Formula; Space group; Method; Color coordinate L*
Mn4Pd3Pt; P422; ML-r2SCAN; 82
VNb₂Si₂; No. 127; ML-r2SCAN; 77
ordered MgSb₀.₇₅As₀.₂₅; No. 65; ML-r2SCAN; 71
Zn₆SiNi₁₅Ge₂; No. 65; ML-r2SCAN; 82
ZrRh2Al; I-4m2; ML-r2SCAN; 76
Ba₂Pd₄Ru₃Bi; No. 115; ML-r2SCAN; 78
CaCoIrB2; I-4m2; ML-r2SCAN; 68
Al₅FeGe₁₅Ru₁₆Pt₃; No. 123; ML-r2SCAN; 75